Machine-learning estimates, not calculations

Calculations on a kagome CoSn(0001)/cubic C(111) stack with ML-r2SCAN+rVV10 (remark: this method failed a lab check: work of separation) yield an ideal work of separation of 5 J/m2. Calculations on P4mm BaTiO3(100) on F-43m InSb(100) with ML-r2SCAN+rVV10 yield an ideal work of separation of 0.7 J/m2. With ML-r2SCAN+rVV10, we obtain for a tetragonal PrSF(001)/trigonal CaMg2Sb2(0001) stack an ideal work of separation of 0.7 J/m2. Calculations on a hexagonal Ru(0001)/hexagonal BaNiO3(10-10) stack with ML-r2SCAN+rVV10 (remark: this method failed a lab check: work of separation) yield an ideal work of separation of 1.4 J/m2. With ML-r2SCAN+rVV10, we obtain for a bcc K(100)/orthorhombic Sr2In2O5(100) stack (remark: this method failed a lab check: work of separation) an ideal work of separation of 2.1 J/m2. Calculations on Pnnm CrB4(101) on P-3m1 Sc2C(10-10) with ML-r2SCAN+rVV10 yield an ideal work of separation of 2.3 J/m2. With ML-r2SCAN+rVV10, we obtain for a B2 YAg(110)/fcc Au(111) stack an ideal work of separation of 2.9 J/m2. Calculations on an antifluorite Na2Te(111)/trigonal SnSe2(0001) stack with ML-r2SCAN+rVV10 yield an ideal work of separation of 0.3 J/m2.